{"compound": "glassy Si₀.₄₆Te₀.₂₇Se₀.₂₇", "method": "ML-r2SCAN+rVV10", "remark": "a learned potential made the glass", "mass density ρm [g/cm^3]": 3.69}